ML estimates for real and hypothetical materials (not simulated directly).

| Crystal | Symmetry | System | Functional | Remark | Result |
|---|---|---|---|---|---|
| orthorhombic BaMg5Pd2(101) slab | Immm | - | ML-r2SCAN+rVV10 | - | surface energy 0.9 J/m² |
| Hg2UO4 | C2/c | at 300 K | ML-r2SCAN+rVV10 | - | lattice contribution to thermal conductivity in the isotopically pure limit 2.6 W/mK |
| monoclinic HfMo2O6(001) slab | C2/m | - | ML-r2SCAN+U | - | surface energy 1.3 J/m² |
| orthorhombic CsKSe2 | Pmmn | - | ML-r2SCAN+rVV10 | - | effective mass of electrons 0.6 m_0 |
| cubic V6Ga3FeNi3 | Pm-3m | - | ML-DFT-PBEsol | - | electrical resistivity at 300 K 84 μΩ·cm |
| orthorhombic Mn19MoSi4 | Pmmm | - | ML-DFT-r2SCAN | - | predicted E_gap 0.0 eV |
| tetragonal Cu2BeSiTe4(112) slab | I-4 | from the bulk band edges | ML-r2SCAN+rVV10 | - | VBM depth below vacuum 5.0 eV |
| Zn0.25Cd0.75Se–GaSb heterointerface on a (001) Zn0.25Cd0.3125Mg0.4375S0.75Se0.25 substrate | - | - | ML-HSE06 + SOC | this method failed a lab check | VBO (Zn0.25Cd0.75Se − GaSb) -1.7 eV |
| amorphous P0.5Er0.5O1.22N0.52 on 4H-SiC | - | - | ML-r2SCAN with hybrid band edges | a learned potential made the glass; this method failed a lab check; 4f levels left out | conduction-edge offset (P0.5Er0.5O1.22N0.52 minus 4H-SiC) 2.0 eV |
| tetragonal W11Al4(100) slab | P42/mnm | - | ML-DFT-r2SCAN | - | E_vac − EF 4.5 eV |
| amorphous Ge21Si16Sb63 | - | - | ML-r2SCAN+rVV10 | a learned potential made the glass | mass density 5.5 g/cc |
| P4/mbm Mo3B2(100) on P-31m BaSb2O6(10-11) | - | - | ML-r2SCAN+rVV10 with HSE06 band edges | this method failed a lab check | ΦBn 0.5 eV |